Formula & Symmetry & Functional & Result \\
\hline
Mg$_{2}$Mn$_{3}$O$_{8}$ & Pmn2$_{1}$ & ML-r²SCAN+U & gap slope with pressure 20 meV/GPa \\
CaMgIn & P6$_{3}$/mmc & ML-DFT-r2SCAN & interband ε2 (1 eV) 24.2 \\
CaYSnP & P3 & ML-DFT-r2SCAN & resistivity times mean free path 45.0 ×10⁻¹⁶ Ω m² \\
OSi$_{2}$ & I4$_{1}$/amd & ML-DFT-r2SCAN & lowest plasma frequency 1.34 eV \\